Rough figures, taken from calculations and perturbed at random

Crystal, Symmetry, Case, Method, Remark, Result
rhombohedral LaAlO3, -, substitutional Sr on the La site and substitutional N on the O site side by side, approximate HSE06, N_O–Sr_La(+5) may not be converged, transition level above valence band (+5/+3) 0.65 eV
monoclinic ZrO2, P21/c, single Y atom replacing Zr with Ta at a site normally held by Zr as its nearest neighbour, approximate HSE06, -, energy of the +1/0 transition above the valence band top 0.49 eV